README: all listed values are machine-learned estimates of what the stated method would give and should not be cited as calculations or measurements. Some random noise has been added.

If you need the segregation energy (minimum dopant energy over interface sites minus its energy within the semiconductor) for an interface between PdGa5 (relaxed from COD 1522867) and Si(001) containing a single oxygen interstitial (remark: an idealized interface), surrogate r2SCAN gives -0.62 eV.
System: tantalum at an interstitial site at the a-Ta0.8B0.2O2.3/Si3Ge(001) interface (remark: an idealized interface; a learned potential made the glass); functional: surrogate r2SCAN; interface segregation energy: about -0.30 eV.
The table lists the surrogate r2SCAN segregation energy (energy change on moving the dopant from inside the semiconductor to its most stable interface site) for an extra manganese atom between lattice sites in the interfacial region of Pd (fcc)/Si(110) (remark: an idealized interface) as -2.2 eV.
Turning to the selenium-on-Si substitution in the interfacial region of Na/Si(001) (remark: an idealized interface), the surrogate r2SCAN energy of segregation (dopant at the optimal interface site minus dopant in the semiconductor) amounts to -3.7 eV.
The surrogate r2SCAN number for the segregation energy (dopant energy at the best interface site minus that inside the semiconductor) of Ir2Si on SiGe(110) with a single sulfur atom replacing Si at the interface (remark: an idealized interface) is about -1.8 eV.
Q: What is the surrogate r2SCAN interfacial segregation energy for one sodium atom in an interstitial position at the interface that SiGe(110) forms with TiSi (FeB type) (remark: an idealized interface)? A: about -0.5 eV.
The surrogate r2SCAN data give the dopant segregation energy (positive if the dopant prefers the semiconductor interior to every interface site) for an interface between TiPdGe and Si(001) containing interstitial vanadium (remark: an idealized interface) as -2.5 eV.
With surrogate r2SCAN, the segregation energy for substitutional magnesium located at the Si(001)/a-HfO2 boundary (remark: an idealized interface; a learned potential made the glass) is -1.6 eV.
The segregation energy (negative when the best interface site is more stable than a site inside the semiconductor) that surrogate r2SCAN assigns to one fluorine atom in an interstitial position at the interface that Ge(001) forms with Zn (remark: an idealized interface) is about -1.3 eV.
With exchange and correlation described by surrogate r2SCAN, the segregation energy (final minus initial energy as the dopant leaves the semiconductor interior for the best interface site) for the antimony-on-Si substitution where Pt meets SiGe(110) (remark: an idealized interface) is about -1.2 eV.
